These calculated values have been blurred a little, so none is exact

| compound | space group | system | theory | binding energy with the Fermi level at the valence band's top [eV] |
|---|---|---|---|---|
| zinc-blende GaP | F-43m | Cd on Ga's site next to Cd on Ga's site | approximate HSE06 | 0.07 |